Task: estimate the ML-r²SCAN+rVV10 result for P-6m2 GaSe(0001) on P63/mmc MoS2(0001) (remark: this method failed a lab check).
Answer: ideal work of separation 0.3 J m⁻²

Task: estimate the ML-r²SCAN+rVV10 result for a film of R-3m NaInSe2(10-14) on Pm-3m K3OI(100) (remark: this method failed a lab check).
Answer: ideal work of separation 0.9 J m⁻²

Task: estimate the ML-r²SCAN+rVV10 result for a film of P63/mmc NiAs(10-11) on I-42d CdSiAs2(110) (remark: this method failed a lab check).
Answer: ideal work of separation 1.5 J m⁻²

Q: What does ML-r²SCAN+rVV10 give for a film of P6/mmm HfB2(10-11) on P63/m PrBr3(11-20) (remark: this method failed a lab check)?
A: The ideal work of separation is 0.3 J m⁻².

Task: estimate the ML-r²SCAN+rVV10 result for Im-3m Mo(110) on I4/mmm BaO2(001), fit 2 (remark: this method failed a lab check).
Answer: ideal work of separation 4.6 J m⁻²

Task: estimate the ML-r²SCAN+rVV10 result for a film of P21/m PbTi3O7(001) on P63/mmc WSe2(0001), coincidence cell 2 (remark: this method failed a lab check).
Answer: ideal work of separation 0.4 J m⁻²

Q: What does ML-r²SCAN+rVV10 give for a film of P4/nmm BaHCl(001) on Pm-3m BaSnO3(100) (remark: this method failed a lab check)?
A: The ideal work of separation is 0.6 J m⁻².

Task: estimate the ML-r²SCAN+rVV10 result for a film of Im-3m W(110) on P-3m1 BaMg2As2(0001) (remark: this method failed a lab check).
Answer: ideal work of separation 1.9 J m⁻²